GaP (gallium(III) phosphide) (space group P63mc, hexagonal), Pd replacing Ga | an ML model of the study of a defect (r2SCAN, against HSE06's band edges) (remark: further charges may be stable) | formation energy of the defect with the Fermi level at mid-gap, under growth conditions that favour it 1.92 eV
Ti(10-10) [P63/mmc]/InVO4(001) [Cmcm] contact | ML-r2SCAN+rVV10 with HSE06 band edges (remark: this method failed a lab check) | n-type SBH 0.68 eV
crystalline Mo3HfN4 on amorphous HfSiO4 | ML-r2SCAN (remark: a learned potential made the glass) | unrelaxed work of adhesion 1.41 J/m^2
β-(InxGa1−x)2O3 (x = 0.25)/β-AlGaO3 grown on β-Al0.5In1.5O3(010) | an ML model of a dielectric-dependent hybrid+SOC (remark: this method failed a lab check) | conduction band offset (β-AlGaO3 relative to β-In0.5Ga1.5O3) 1.18 eV
BeB31ON31 (space group R3m, rhombohedral) | ML-r2SCAN | estimated bandgap energy 4.98 eV
Zn2TeSe (space group P-4m2, tetragonal), Tb replacing Zn, in the growth that favours it most | ML-r2SCAN+rVV10 with HSE06 band edges (remark: further charges may be stable) | defect formation energy E^f for a mid-gap Fermi level 1.36 eV
Y2Co2Se5 (space group C2/c) | ML-r2SCAN+rVV10 | rigidity modulus 25.2 GPa
Al2SbAs (space group I-42d, tetragonal), Ni replacing Al | an ML model of the study of a defect (r2SCAN+rVV10, against HSE06's band edges) (remark: further charges may be stable) | formation energy of the defect with the Fermi level at mid-gap, under growth conditions that favour it 2.15 eV